At the ML-r2SCAN+rVV10 level, the Pd(111)/MoTe2 monolayer contact shows an unrelaxed interfacial cleavage energy of 1.59 J/m2. At the ML-r2SCAN+rVV10 level, the NbN(100)/SnSe2 monolayer contact shows an unrelaxed interfacial cleavage energy of 2.34 J/m2. According to ML-r2SCAN+rVV10, the ZrTe2/BiOBr monolayer contact has an unrelaxed interfacial cleavage energy of 0.21 J/m2. At the ML-r2SCAN+rVV10 level, the VTe2/HfSe2 monolayer contact shows an unrelaxed interfacial cleavage energy of 0.27 J/m2. According to ML-r2SCAN+rVV10, the NiTe2/Bi2Se3 monolayer contact has an unrelaxed interfacial cleavage energy of 0.29 J/m2. According to ML-r2SCAN+rVV10, monolayer InSe on Sb(01-12) has an unrelaxed interfacial cleavage energy of 0.30 J/m2. According to ML-r2SCAN+rVV10, monolayer h-BN on HfN(100) has an unrelaxed interfacial cleavage energy of 0.54 J/m2. At the ML-r2SCAN+rVV10 level, the Nb2CS2/ZrSe2 monolayer contact shows an unrelaxed interfacial cleavage energy of 0.27 J/m2.